ML estimates for possibly hypothetical materials (not first-principles results)

amorphous Sn60Al21In19 oxide; ML-r2SCAN+rVV10 (remark: a learned potential made the glass); mass per unit volume 6.13 g/cc
amorphous Se-B-Te (8 at.% B and 5 at.% Te, balance Se); ML-r2SCAN+rVV10 (remark: a learned potential made the glass); mass per unit volume 4.15 g/cc